Surrogate-model predictions

alpha-Al2O3 in R-3c, Nb on Al's site next to Sn on Al's site by ML-estimated HSE06 hybrid DFT → binding energy Eb (> 0 is attractive) for (Nb_Al–Sn_Al)^{2-} from Nb_Al^{1-} + Sn_Al^{1-} 0.54 eV
α-quartz GeO2 in P3121, F on O's site next to interstitial Ni by ML-HSE06 hybrid DFT → binding energy Eb (> 0 is attractive) for n-type limit, EF = Ec 0.64 eV
indium gallium zinc oxide (InGaZnO4) in P2/m, no. 10, complex of a Na atom occupying a Zn lattice site and a vacant O site (NaZn–VO), chemically ordered alloy by ML-predicted HSE06 hybrid DFT → binding energy Eb (> 0 is attractive) for neutral pair from neutral constituents 2.62 eV
gallium mononitride (GaN), complex of a Cl atom occupying a N lattice site and a vacant N site (ClN–VN) by surrogate HSE06 hybrid DFT → binding energy Eb (> 0 is attractive) for neutral pair from neutral constituents 1.27 eV
β-gallium sesquioxide, complex of a Br atom occupying an O lattice site and an In atom occupying a Ga lattice site (BrO–InGa) by surrogate HSE06 hybrid DFT → binding energy Eb (> 0 is attractive) for (Br_O–In_Ga)^{1+} from Br_O^{1+} + In_Ga^{0} -0.14 eV
gallium monophosphide (GaP), complex of a Nb atom occupying a Ga lattice site and a S atom occupying a P lattice site (NbGa–SP) by ML-HSE06 hybrid DFT → binding energy Eb (> 0 is attractive) for (Nb_Ga–S_P)^{0} from Nb_Ga^{1-} + S_P^{1+} 0.84 eV
rutile (titanium(IV) oxide), complex of a P atom occupying a Ti lattice site and a vacant Ti site (PTi–VTi) by ML-HSE06 hybrid DFT → binding energy Eb (> 0 is attractive) for (P_Ti–Va_Ti)^{1+} from P_Ti^{1+} + Va_Ti^{0} 0.4 eV
monoclinic HfO2 in P21/c, Ca on Hf's site next to Ca on Hf's site by ML-estimated HSE06 hybrid DFT → binding energy Eb (> 0 is attractive) for EF = Ev + Eg/2 -0.78 eV
bixbyite In2O3 in Ia-3, S on O's site next to Si on O's site by ML-HSE06 hybrid DFT → binding energy Eb (> 0 is attractive) for n-type limit, EF = Ec 0.71 eV
monoclinic zirconium(IV) oxide in P2_1/c, no. 14, complex of a Mg atom occupying a Zr lattice site and a K interstitial defect (Mg_Zr–K_i) by ML-predicted HSE06 hybrid DFT → binding energy Eb (> 0 is attractive) for (Mg_Zr–K_i)^{1+} from Mg_Zr^{0} + K_i^{1+} 0.67 eV
indium monophosphide (InP), complex of a Cd atom occupying an In lattice site and a Ge atom occupying an In lattice site (CdIn–GeIn) by ML-predicted HSE06 hybrid DFT → binding energy Eb (> 0 is attractive) for (Cd_In–Ge_In)^{0} from Cd_In^{1-} + Ge_In^{1+} 0.32 eV
zinc monoxide (ZnO), complex of an In atom occupying a Zn lattice site and a Fe interstitial defect (In_Zn–Fe_i) by estimated HSE06 hybrid DFT → binding energy Eb (> 0 is attractive) for (In_Zn–Fe_i)^{1+} from In_Zn^{1+} + Fe_i^{0} -0.02 eV